These calculated values have been blurred a little, so none is exact

Calculations on the ($\mathrm{S_{O}}$ + $\mathrm{S_{O}}$) complex in monoclinic HfO$_2$ with approximate HSE06 (remark: S_O–S_O(+6) may not be converged; the host may rearrange around S_O–S_O(+6); a level of S_O–S_O may be missing) yield a (4+/6+) transition level above the valence band of 1.59 eV.